{"compound": "ZrFe", "space_group": "Pm-3m", "system": "(110) surface", "method": "ML-r2SCAN meta-GGA", "electron work function [eV]": 4.10}
{"compound": "(10-14)-oriented MoZn₃O₅ surface", "space_group": "P6₃/mmc, hexagonal", "method": "ML-r2SCAN meta-GGA", "electron work function [eV]": 4.52}
{"compound": "(100)-oriented PtSn₂Zn₈Nb₆Ca surface", "space_group": "P4/nmm, tetragonal", "method": "ML-r2SCAN meta-GGA", "electron work function [eV]": 4.00}
{"compound": "(10-11)-oriented ReTi₂Ta₆ surface", "space_group": "R-3, rhombohedral", "method": "ML-r2SCAN meta-GGA", "electron work function [eV]": 3.82}
{"compound": "(001)-oriented AgMgLaCa surface", "space_group": "P4mm, tetragonal", "method": "ML-r2SCAN meta-GGA", "electron work function [eV]": 3.01}
{"compound": "Zr2CuSi4", "space_group": "Cmcm", "system": "(041) surface", "method": "ML-r2SCAN meta-GGA", "electron work function [eV]": 4.60}
{"compound": "MoNi4Ru", "space_group": "C2/m", "system": "(111) surface", "method": "ML-r2SCAN meta-GGA", "electron work function [eV]": 4.72}
{"compound": "Sc4As3Se", "space_group": "P63/mmc", "system": "(0001) surface", "method": "ML-r2SCAN meta-GGA", "electron work function [eV]": 4.55}